Estimates for ideal, clean interfaces

compound, functional, remark, ideal work of separation [J m-2]
cubic ScPt3(111)/fcc Au(111), ML-estimated r²SCAN+rVV10, -, 3.26
β′-NbRu(101)/trigonal PtSe2(0001), ML-estimated r²SCAN+rVV10, -, 2.03
orthorhombic Ru2Si(010)/cubic CdTe(110), ML-estimated r²SCAN+rVV10, this method failed a lab check: work of separation, 1.49
tetragonal Zr2Ni(110)/4H SiC(10-10), ML-estimated r²SCAN+rVV10, this method failed a lab check: work of separation, 4.1